# Values estimated by a neural network for possibly hypothetical materials (not simulated directly)

InAs0.75P0.25/In0.5625Ga0.4375P interface (substrate: GaP0.9375Sb0.0625(001))
functional: ML-HSE06 + SOC
remark: this method failed a lab check
conduction band offset (In0.5625Ga0.4375P relative to InAs0.75P0.25): 0.67 eV

ScSn2/Ga2AsSb (001) contact
functional: ML-r2SCAN
interface energy E_int: 0.07 J/m2

Cu4HfS4 in P21/c
functional: ML-HSE06
ΔH_f: -0.79 eV atom⁻¹

alpha-magnesium nitride, substitutional oxygen on the nitrogen site
functional: ML-HSE06
remark: further charges may be stable
(+1/0) donor level above the valence band: 2.73 eV